Estimates for ideal, clean interfaces

Within ML-predicted r²SCAN+rVV10, the CuAl2 (110)/Os (0001) interface is found to have a separation work of 4.6 J m⁻².

the Co2FeAl (111)/PbF2 (111) interface was studied in ML-predicted r²SCAN+rVV10 (remark: this method failed a lab check: work of separation), where its separation work equals 1.3 J m⁻².

the body-centered cubic W (100)/CdF2 (110) interface was studied in ML-predicted r²SCAN+rVV10 (remark: this method failed a lab check: work of separation), where its separation work equals 2.4 J m⁻².

the Ir (100)/TaAs (103) interface was studied in ML-predicted r²SCAN+rVV10, where its separation work equals 3.8 J m⁻².

Within ML-predicted r²SCAN+rVV10, P6/mmm YSi2(10-11) on Pm-3m LaZn(100) is found to have a separation work of 2.2 J m⁻².

Within ML-predicted r²SCAN+rVV10, R-3c Al2O3(01-12) on I-42m Cu2ZnGeSe4(101) is found to have a separation work of 0.6 J m⁻².

the ScPd3 (100)/BaH2 (001) interface was studied in ML-predicted r²SCAN+rVV10 (remark: this method failed a lab check: work of separation), where its separation work equals 1.7 J m⁻².

the Au (110)/NdScO3 (100) interface was studied in ML-predicted r²SCAN+rVV10 (remark: this method failed a lab check: work of separation), where its separation work equals 1.2 J m⁻².

the Pt6Si5 (001)/Mg (10-10) interface was studied in ML-predicted r²SCAN+rVV10, where its separation work equals 2.7 J m⁻².

Within ML-predicted r²SCAN+rVV10, the ScPt3 (100)/HfN (100) interface is found to have a separation work of 3.7 J m⁻².

the Cs (100)/Al (100) interface was studied in ML-predicted r²SCAN+rVV10, where its separation work equals 0.6 J m⁻².

the Ti2GaC (0001)/MgB4 (001) interface was studied in ML-predicted r²SCAN+rVV10 (remark: this method failed a lab check: work of separation), where its separation work equals 4.8 J m⁻².

Within ML-predicted r²SCAN+rVV10, CuAu (101)/O-ended PtCoO2 (0001) (remark: this method has passed no lab check, and failed one on pairs that react) is found to have an ideal work of separation (W_sep) of 2.6 J m⁻².

the Ac (111)/LuPO4 (100) interface was studied in ML-predicted r²SCAN+rVV10 (remark: this method failed a lab check: work of separation), where its separation work equals 1 J m⁻².

Pm-3m LaZn(111) on Fm-3m ZrB12(111) was studied in ML-predicted r²SCAN+rVV10, where its separation work equals 4.1 J m⁻².

Within ML-predicted r²SCAN+rVV10, the Fe3O4 (100)/zinc-blende BN (100) interface (remark: this method failed a lab check: work of separation) is found to have a separation work of 2 J m⁻².

Within ML-predicted r²SCAN+rVV10, the Be (10-11)/LaMg (100) interface is found to have a separation work of 2.6 J m⁻².

the WSe2 (0001)/Ho2O2Se (0001) interface was studied in ML-predicted r²SCAN+rVV10, where its separation work equals 0.3 J m⁻².

the CoPt (100)/Ru5Si3 (110) interface was studied in ML-predicted r²SCAN+rVV10, where its separation work equals 4.3 J m⁻².

the InN (10-10)/LaYO3 (110) interface was studied in ML-predicted r²SCAN+rVV10, where its separation work equals 1.3 J m⁻².

Within ML-predicted r²SCAN+rVV10, the Dy (0001)/Ba2ZnN2 (101) interface (remark: this method failed a lab check: work of separation) is found to have a separation work of 1.6 J m⁻².

F-43m ErAuSn(110) on P4/nmm SmSF(001) was studied in ML-predicted r²SCAN+rVV10, where its separation work equals 1.4 J m⁻².

Within ML-predicted r²SCAN+rVV10, the KDyS2 (0001)/YF3 (101) interface is found to have a separation work of 0.4 J m⁻².

the NbRu (110)/IrSi (101) interface was studied in ML-predicted r²SCAN+rVV10, where its separation work equals 4.6 J m⁻².